A fitted model's guesses for real and hypothetical materials.

Task: estimate the ML-r2SCAN+rVV10 with HSE06 band edges result for the Ta₂O₅(110)–Tl(0001) interface.
Answer: electron barrier 1.62 eV